Th8AlSbP4 (I422), (332) surface; an ML model of the study of adsorption in HSE06 (starting from r2SCAN's structures); oxygen adsorption energy calculated with the HSE06 hybrid functional -3.18 eV
Mg₄Cr₇GaO₁₆ (#9), (111) face; ML-RPBE; RPBE-calculated oxygen adsorption energy ΔE_O* 0.28 eV